Estimated by a model fitted to DFT

- Zr5Al3C(0001)/KNdS2(0001) interface: ML-predicted r2SCAN+rVV10 (remark: this method failed a lab check: work of separation) work of separation 0.72 J/m^2
- LaTaO4(100)/ZnAl2O4(110) interface: ML-predicted r2SCAN+rVV10 work of separation 1.62 J/m^2
- LaZn(110)/Mg2Sn(111) interface: ML-predicted r2SCAN+rVV10 (remark: this method failed a lab check: work of separation) work of separation 1.34 J/m^2
- Nb6C5(11-1)/Ti(0001) interface: ML-predicted r2SCAN+rVV10 work of separation 5.06 J/m^2